Machine-learning estimates, not calculations

{"compound": "3C-SiC", "system": "Re on the C site paired with a C vacancy in charge state -2", "method": "estimated r2SCAN", "migration enthalpy [eV]": 4.21}
{"compound": "ZrO2", "space_group": "P42/nmc", "system": "+4 state of interstitial W, tetragonal", "method": "ML-HSE06", "migration barrier [eV]": 2.59}